Surrogate-model predictions for known or invented materials.

* BCr3Fe3Ga2 (space group P-62m): ML-r2SCAN meta-GGA shear modulus 81 GPa
* Al(111) coating on V2C(111): ML-r2SCAN+rVV10 (remark: this method failed a lab check) work of separation 3.15 J/m²
* Sn3SrTi (space group P63/mmc): ML-DFT (PBEsol) phonon-limited resistivity at 300 K 69 μΩ cm
* C2TaY (space group R-3m), (10-14) slab: an ML model of the study of adsorption in HSE06+D4 (starting from r2SCAN's structures) adsorption energy of S by HSE06+D4 -1.82 eV